Neural-network predictions for possibly hypothetical materials (not first-principles results)

With an ML model of the study of a defect (r2SCAN+rVV10, against HSE06's band edges, with one trapped carrier's self-interaction removed), we obtain for the Nb$_{Hf}$ defect in HfSnO$_{3}$ (space group R$\bar{3}$, No. 148) (remark: further charges may be stable) a defect formation energy at mid-gap under the most favorable growth conditions of 1.07 eV.
With ML-r²SCAN, we obtain for TiAu$_{3}$ (space group I4/mmm, No. 139) a bulk modulus of 161 GPa.
With an ML model of a dielectric-dependent hybrid+SOC, we obtain for SrHfO3/KTaO3 on PbHf0.5Sn0.5O3(001) (remark: this method failed a lab check) a band offset VBM(SrHfO$_{3}$) − VBM(KTaO$_{3}$) of -0.49 eV.
With an ML model of a calculation of effective masses (r2SCAN on HSE06's structure, without spin-orbit coupling), we obtain for TiMn$_{2}$O$_{6}$ (space group P4$_{2}$/mnm, No. 136) an average hole effective mass of 1.97 m₀.
With ML-G0W0 with spin-orbit coupling, we obtain for BaCoSi$_{9}$Ni (space group C2/c, No. 15) an estimated VBM–CBM gap of 0.35 eV.
With an ML model of the study of adsorption in HSE06 (starting from r2SCAN's structures), we obtain for the (115) surface of Rh$_{15}$PtSn$_{4}$ (space group P4/mmm, No. 123) an E$_{ads}$ of NH$_{3}$ (HSE06) of -0.89 eV.
With ML-r2SCAN+rVV10 with HSE06 band edges, we obtain for Fm-3m PrN(100) on P-3m1 Ho2O2Se(0001) (remark: 4f levels left out) a band offset VBM(PrN) − VBM(Ho$_{2}$O$_{2}$Se) of 0.39 eV.
Calculations on rhombohedral Y₂ScAlS₆ (space group R3) with ML-r2SCAN+D4 yield a heat of formation of -2.03 eV/atom.
With ML-r²SCAN, we obtain for Rh$_{3}$PdGe$_{2}$ (space group Pmc2$_{1}$, No. 26) a plasma energy of 2.68 eV.
Calculations on amorphous Ga53Zn42Bi5 oxide with ML-r²SCAN (remark: a learned potential made the glass) yield a static relative permittivity of 12.6.
Calculations on a film of Ir$_{2}$P(100) on ScAl$_{3}$C$_{3}$(0001), fit 2 with ML-r2SCAN+rVV10 with HSE06 band edges (remark: this method failed a lab check) yield a φ$_{Bn}$ of 0.66 eV.
With ML-r2SCAN with HSE06's shift, we obtain for non-crystalline 69HfO$_{2}$-17.3TiO$_{2}$-12.2MgO-1.5Al$_{2}$O$_{3}$ (mol%) (remark: a learned potential made the glass; this method failed a lab check) an estimated Tauc band gap of 4.37 eV.
Calculations on non-crystalline Co$_{22}$Si$_{31}$N$_{25}$B$_{22}$ (density 2.196 g/cm³) with ML-r2SCAN+rVV10 (remark: a learned potential made the glass) yield an E of 145 GPa.
With ML-r2SCAN+rVV10, we obtain for Sr$_{2}$SnSe$_{4}$ (space group Ama2, No. 40) (remark: without LO-TO splitting) a highest-frequency Γ mode without LO–TO splitting of 244 cm⁻¹.
With ML-r2SCAN+rVV10, we obtain for non-crystalline Y$_{27}$Sn$_{15}$Se$_{58}$ (remark: a learned potential made the glass) an E of 40.5 GPa.
Calculations on Y$_{4}$SiN$_{3}$ (space group P6$_{3}$/mmc, No. 194) with ML-r²SCAN yield a plasma energy of 3.05 eV.